Estimated by a model fitted to DFT

Compound & Theory & Remark & Work of separation [J m-2] \\
\hline
film of Im$\bar{3}$m Ir$_{3}$Ge$_{7}$(110) on F$\bar{4}$3m NiMnSb(100) & surrogate r2SCAN+rVV10 & - & 2.7 \\
film of P4/nmm HfSiS(001) on Pm$\bar{3}$m TbZn(100) & surrogate r2SCAN+rVV10 & - & 2.3 \\
C2/c SnNb2O6(100) on Fm-3m K2Te(111) & surrogate r2SCAN+rVV10 & - & 0.8 \\
TaN-terminated ε-Fe2N-type Ta$_{2}$N($\bar{1}$2$\bar{1}$1)/Tl(0001) interface & surrogate r2SCAN+rVV10 & this method has passed no lab check, and failed one on pairs that react & 1.7 \\
I4/mmm Y2BiO2(001) on R3m NiS(11-20) & surrogate r2SCAN+rVV10 & - & 3 \\
film of I4$_{1}$/amd WB(001) on P2$_{1}$2$_{1}$2$_{1}$ Rb$_{2}$S$_{5}$(001) & surrogate r2SCAN+rVV10 & this method failed a lab check: work of separation & 1.4 \\
film of R$\bar{3}$m LiPb(10$\bar{1}$1) on Fm$\bar{3}$m SrF$_{2}$(111) & surrogate r2SCAN+rVV10 & this method failed a lab check: work of separation & 0.7 \\
P63/mmc NiAs(10-10) on Pnma SrCaSi(100) & surrogate r2SCAN+rVV10 & this method failed a lab check: work of separation & 1.7 \\
Pa-3 MgSe2(100) on I-4 BPO4(100) & surrogate r2SCAN+rVV10 & - & 0.4 \\
film of P6/mmm YCo$_{5}$(11$\bar{2}$1) on P6$_{3}$/mmc ZrNi$_{3}$(0001) & surrogate r2SCAN+rVV10 & - & 3.9 \\
P63/mmc Ti3AlC2(0001) on P63mc BeO(0001)B & surrogate r2SCAN+rVV10 & this method failed a lab check: work of separation & 2.9 \\
C2/m TaAs2(10-1) on Fdd2 Y3Ge5(010) & surrogate r2SCAN+rVV10 & - & 1.5 \\